Ba2InGaSe5 in F-43m was studied in ML-r2SCAN+rVV10, where its ΔE<sub>f</sub> equals -1.45 eV per atom. CrLa<sub>3</sub>O<sub>6</sub>Se<sub>3</sub>W in P6<sub>3</sub>/m was studied in ML-r2SCAN, where its ΔE<sub>f</sub> equals -2.76 eV per atom. Cr<sub>10</sub>MnN<sub>12</sub>Ni in P4mm was studied in ML-r2SCAN, where its ΔE<sub>f</sub> equals -0.64 eV per atom. Within ML-r2SCAN, Ho2CdGe2 in P4/mbm is found to have a ΔE<sub>f</sub> of -0.81 eV per atom.